Properties predicted by machine learning for possibly hypothetical materials (not simulated directly)

melt-quenched amorphous Zr₀.₅₃Ti₀.₄₇
functional: ML-r2SCAN
remark: a learned potential made the glass; the modulus is about 15% above a fully relaxed glass's
Young's modulus (Y): 69 GPa

glassy Hf₀.₉Sc₀.₀₇Ta₀.₀₃O₁.₉₈
functional: ML-r2SCAN+rVV10
remark: a learned potential made the glass
Young's modulus (Y): 150 GPa

glassy Sn₀.₇₃P₀.₁₆Zn₀.₁₁O₁.₉₇
functional: ML-r2SCAN+rVV10
remark: a learned potential made the glass
Young's modulus (Y): 105 GPa

glassy SiBOxNy (Si:B = 74:26, O:N = 50:50)
functional: ML-r2SCAN+rVV10
remark: a learned potential made the glass
Young's modulus (Y): 135 GPa

glassy Te₀.₉Zr₀.₁O₂
functional: ML-r2SCAN+rVV10
remark: a learned potential made the glass
Young's modulus (Y): 48 GPa

glassy Y₀.₃₇Sr₀.₃₆Hf₀.₂₇O₁.₄₅₅
functional: ML-r2SCAN+rVV10
remark: a learned potential made the glass
Young's modulus (Y): 89 GPa

amorphous Si56Al40Y4 oxynitride with 76% N
functional: ML-r2SCAN+rVV10
remark: a learned potential made the glass
Young's modulus (Y): 212 GPa

melt-quenched amorphous Fe₀.₆₈Co₀.₁₄P₀.₁₈
functional: ML-r2SCAN
remark: a learned potential made the glass; the modulus is about 15% above a fully relaxed glass's
Young's modulus (Y): 150 GPa